These calculated values have been blurred a little, so none is exact.

With exchange and correlation described by approximate DFT-r2SCAN, the energy relative to the main interface site (in place of In, in the interior of In0.5Al0.5P) for germanium incorporated on aluminum, gallium or indium sites at the interface between In₀.₅Al₀.₅P and the In₀.₅Ga₀.₅P(001) substrate (1.55×10¹⁴ per cm²) is about 0.0 eV.
The approximate DFT-r2SCAN result for the energy relative to the main interface site (in place of Ge, in the interior of Si0.5Ge0.5) of the Si₀.₅Ge₀.₅/Si(111) heterostructure with an interfacial Ge or Si atom replaced by S (1.95×10¹⁴ per cm²) (remark: the alloy is an ordered stand-in) is about 0.17 eV.
For the Si₀.₅Ge₀.₅/Si(001) heterostructure with an interfacial Ge or Si atom replaced by In (1.69×10¹⁴ per cm²) (remark: the alloy is an ordered stand-in), the approximate DFT-r2SCAN energy relative to the main interface site (in place of Si, in the sixth atomic layer of Si) is 0.3 eV.
Density functional theory with approximate DFT-HSE06 puts the energy relative to the main interface site (in place of As, in the interior of In0.5Al0.5As) for selenium substituted for arsenic or phosphorus at the interface between In₀.₅Al₀.₅As and the InP(001) substrate (1.43×10¹⁴ per cm²) at about 0.1 eV.
With the approximate DFT-r2SCAN functional, the energy relative to the main interface site (in place of In, in the interior of In0.5Al0.5As) for germanium substituted for aluminum or indium at the interface between In₀.₅Al₀.₅As and the InP(001) substrate (1.43×10¹⁴ per cm²) works out to about -0.03 eV.
With approximate DFT-HSE06, the energy relative to the main interface site (in place of Ge, in the second atomic layer of Si0.25Ge0.75) for substitutional Sb on Ge or Si sites at the Ge/Si₀.₂₅Ge₀.₇₅(001) interface (1.59×10¹⁴ per cm²) (remark: the alloy is an ordered stand-in) is about 0.07 eV.
[approximate DFT-HSE06] The energy relative to the main interface site (in place of Ge, in the interior of Ge) for Pb substituting for Ge or Si at the Ge/Si(001) heterointerface (1.69×10¹⁴ per cm²) is about 0.01 eV.
Approximate DFT-r2SCAN predicts the energy relative to the main interface site (in place of Ga, in the interior of Al0.25Ga0.75N) for Sc in place of Al or Ga at the interface of Al0.25Ga0.75N on GaN(0001) (2.85×10¹⁴ per cm²) to be -0.05 eV.
The energy relative to the main interface site (as an interstitial, in the interior of GaAs) that approximate DFT-r2SCAN assigns to F_i at the AlAs/GaAs(001) heterointerface (1.56×10¹⁴ per cm²) is about 0.8 eV.
If you need the energy relative to the main interface site (in place of Ge, in the second atomic layer of Ge) for Tl substituting for Ge or Si at the Ge/Si(111) heterointerface (1.95×10¹⁴ per cm²), approximate DFT-HSE06 gives -0.01 eV.
